At the ML-r2SCAN level, orthorhombic Ba3(BO3)2 (No. 58) shows an E_f of -3.0 eV/atom.
According to ML-HSE06, Sm on Ag's site in AgIn5Se8 (P-42m) (remark: further charges may be stable; 4f levels left out) has a (0/+1) donor level above the valence band of 1.2 eV.
According to ML-r²SCAN+rVV10 with HSE06 band edges, InAs (110) [F-43m]/Ca2Si (011) [Pnma] has a valence band lineup (InAs measured from Ca2Si) of -0.6 eV.
According to ML-r²SCAN+rVV10, the Pb (111)–1L-SnS2 interface has an energy per unit area to separate the interface into unrelaxed slabs of 0.5 J m⁻².
According to ML-r2SCAN, TiMnPd14 (P4/mmm) has a shear modulus G of 58 GPa.
At the ML-HSE06 level, monoclinic Na3V(BO3)(PO4) (No. 11) shows a predicted electronic band gap of 3.3 eV.
At the ML-r2SCAN level, monoclinic Ba3Ir8Ga3 (No. 12) shows an intraband plasma frequency of 2.1 eV.
At the ML-r²SCAN+rVV10 level, a (010) slab of orthorhombic Nd2B2C2TeSe (No. 41) shows a surface formation energy of 0.4 J m⁻².
According to ML-r2SCAN, a dilute Rh impurity in face-centered cubic Zn has a solution energy E_sol (elemental solute reference) of -1.1 eV.
According to ML-r2SCAN, monoclinic Ba2MgN2 (No. 14) has an isotope-pure κ_ph at T = 300 K, averaged over directions (BTE, r2SCAN) of 1.8 W/mK.
At the ML-r2SCAN level, a-Al2O3 with a Cu3Nb overlayer, with 7 interfacial O atoms per nm² (remark: a learned potential made the glass) shows a work per unit area to separate the interface without relaxation of 2.5 J m⁻².
According to ML-r2SCAN, a (001) slab of orthorhombic Ag3Sc8 (No. 65) has a work function of 3.4 eV.
According to ML-HSE06, trigonal Si3As3P2W2S9 (No. 149) has a predicted electronic band gap of 1.7 eV.
At the ML-r²SCAN+rVV10 level, tetragonal Al4SnSb2Te (No. 121) (remark: without LO-TO splitting) shows a highest phonon wavenumber at q = 0 (without LO–TO splitting) of 353 cm^-1.
At the ML-r²SCAN with HSE06 band edges level, the point defect Ti_Ta in lithiowodginite (LiTa3O8) (in the growth that favours it most) (remark: further charges may be stable) shows an energy of defect formation with the Fermi level at the gap centre of 0.5 eV.
At the ML-r2SCAN level, LaTl3O6 (R3) (temperature: 300) shows an isotope-pure κ_ph at T = 300 K, averaged over directions (BTE, r2SCAN) of 3.2 W/mK.
At the ML-r²SCAN+rVV10 level, tetragonal HgRuCl3F3 (No. 115) shows a hole eff. mass of 5 m0.
At the ML-r²SCAN on a learned potential's paths level, Ca migration by the vacancy mechanism in Ca5MgO6 (P-3m1) (charge: 3, path: the easiest) shows a migration barrier E_m of 1.5 eV.
According to ML-HSE06, PaON (C2/m) has a clamped-ion dielectric permittivity ε(∞) of 6.8.
At the ML-r²SCAN+rVV10 level, orthorhombic K2TlBr3 (No. 71) shows an electron band mass of 0.6 m0.
At the ML-r2SCAN level, monoclinic KSbS3 (No. 4) shows a predicted electronic band gap of 2.0 eV.
At the ML-r²SCAN with HSE06 band edges level, F on O's site in Zn2Te3O8 (C2/c) (in the growth that favours it most) (remark: further charges may be stable) shows an energy of defect formation with the Fermi level at the gap centre of 0.5 eV.
According to ML-HSE06, trigonal InF3 (No. 165) has a clamped-ion dielectric permittivity ε(∞) of 2.2.
According to ML-r²SCAN+rVV10, bilayer Zn3AsSe4I (remark: this method failed a lab check) has an ideal work of separation of 0.28 J m⁻².